Machine-learning estimates, not calculations

| Crystal | System | Theory | E_B (neutral) [eV] |
|---|---|---|---|
| Hf0.5Zr0.5O2 in hafnia's polar orthorhombic form, with Hf and Zr in alternate (001) planes | complex of Be replacing a Hf atom and a Cr interstitial | ML-HSE06 | 6.44 |